crystal	theory	remark	result
gallium nitride covered by a-La0.7Sc0.3O1.5	ML-r2SCAN with hybrid band edges	a learned potential made the glass; this method failed a lab check	CBO (La0.7Sc0.3O1.5 relative to GaN) 1.7 eV
silicon covered by a-SiMgO3	ML-r2SCAN with hybrid band edges	a learned potential made the glass; this method failed a lab check	CBO (SiMgO3 relative to Si) 2.2 eV